amorphous Cu42Si32Al26 oxynitride with 7% N
functional: ML-r2SCAN with HSE06's shift
remark: a learned potential made the glass; this method failed a lab check
estimated Tauc gap energy ET: 4.14 eV

Ca2SiSe4 (Imm2)
functional: ML-r2SCAN and r2SCAN+rVV10
static dielectric constant κ: 11.7

Ti5ReO12(110) (P-421m)
functional: ML-r2SCAN
ionization potential (IP): 5.61 eV

Na4MgAl2SnO8 (C2)
functional: ML-HSE06
estimated E_gap: 5.24 eV

P63/mmc Cr2AlC(10-10) on I-4 ZnAl2Se4(100)
functional: ML-r2SCAN+rVV10 with HSE06 band edges
remark: this method failed a lab check
electron barrier height: 1.29 eV

ErBi on InGaP2(001)
functional: ML-r2SCAN with HSE06 band edges
remark: this method failed a lab check; 4f levels left out
electron barrier height: 0.66 eV

glassy Si0.1As0.53Se0.37
functional: an ML model of a learned potential
density ρ: 4.00 g/cm³

P63/mmc Re(0001) on Pmc21 AlInN2(100) [wurtzite (11-20)]
functional: ML-r2SCAN+rVV10 with HSE06 band edges
remark: this method failed a lab check
electron barrier height: 0.36 eV

a-Al0.5Hf0.5Te1.5N0.17/Si heterojunction
functional: ML-r2SCAN with hybrid band edges
remark: a learned potential made the glass; this method failed a lab check
band offset CBM(insulator) − CBM(semiconductor): 1.11 eV

RbGdSe2 (R-3m)
functional: ML-r2SCAN+rVV10
effective mass (holes): 0.82 m_e

SrCoN3 (C2/m), calculated at 300 K
functional: ML-r2SCAN
lattice thermal conductivity κl in the absence of isotopic disorder: 1.77 W/(m K)

BiYO3/Sr0.5Pb0.5ZrO3 on LaScO3(001)
functional: an ML model of a dielectric-dependent hybrid with spin–orbit coupling
remark: this method failed a lab check
band offset VBM(first layer) − VBM(second layer): 0.15 eV

K2ZnCl4 (Pnma)
functional: ML-HSE06
estimated E_gap: 6.09 eV

a-Si0.8Sc0.2O1.38N0.35/Si heterojunction
functional: ML-r2SCAN with hybrid band edges
remark: a learned potential made the glass; this method failed a lab check
band offset CBM(insulator) − CBM(semiconductor): 2.30 eV

LiGeO2F(10-2) (P21/m), from the bulk band edges
functional: ML-HSE06
ionization potential (IP): 9.24 eV

Ba2CaF6 (Fm-3m)
functional: ML-HSE06
estimated E_gap: 8.98 eV